Surrogate-model predictions

{"formula": "HfO2", "sg": "Pca21", "case": "B on Hf's site next to P on Hf's site", "xc": "ML-estimated HSE06", "binding energy (positive if they attract) (between neutral defects) [eV]": 4.35}